# Surrogate-model predictions for materials that may not exist (not calculations)

We ran ML-r²SCAN+rVV10 on Ba5Ca6Mg2Sb2O10 [P6_3/mmc, No. 194] (at 300 K) and found that its isotopically pure lattice thermal conductivity is 2.5 W/m·K.

When a F-43m GaP(110)/I4_1/amd ScVO4(100) stack is calculated with ML-r²SCAN+rVV10 (remark: this method failed a lab check), the separation work is 0.6 J/m^2.

When Ti3B4C [Cmmm] is calculated with ML-r²SCAN, the shear modulus G is 241 GPa.

When Sc4HfC4 [I4/m] is calculated with ML-r²SCAN, the incompressibility is 135 GPa.

When a vacant F site in C13H4F5N [P-1, No. 2] is calculated with ML-HSE (remark: further charges may be stable), the (0/−1) acceptor level above the valence band is 3.2 eV.

We ran ML-r²SCAN+rVV10 on a neutral vacant Zr site in Sr2ZrO4 [P2_1/m, No. 11] (Zr-rich) and found that its E_form is 14.1 eV.

We ran an ML model of a dielectric-dependent hybrid + spin-orbit coupling on the Ba0.5Ca0.5Zr0.75Ge0.25O3/BaZrO3 heterojunction (substrate: Ba0.5Pb0.5TiO3(001)) (remark: this method failed a lab check) and found that its conduction band offset of the second layer with respect to the first layer is -0.6 eV.

We ran ML-HSE06 on a learned potential's paths on Dy vacancy (Vac_Dy) diffusion in Dy2NiReO6 [P2_1/c, No. 14] (ion charge: 2, path: the easiest) and found that its diffusion energy barrier is 2.9 eV.

When monolayer HfS2 on Ru(11-20) is calculated with ML-r²SCAN+rVV10 with HSE06 band edges (remark: this method failed a lab check), the n-SBH is 0.6 eV.

When the (10-1) facet of GeAs2O7 [P2_1/c, No. 14] (from the bulk band edges) is calculated with ML-r²SCAN, the valence band maximum below the vacuum level is 9.7 eV.

We ran ML-HSE on lithium gallium telluride (LiGaTe2) [P4_12_12, No. 92] and found that its static dielectric constant ε_0 is 9.

When CuMn4Ge4Se12 [R3m, No. 160] is calculated with ML-r²SCAN+D4, the incompressibility is 51 GPa.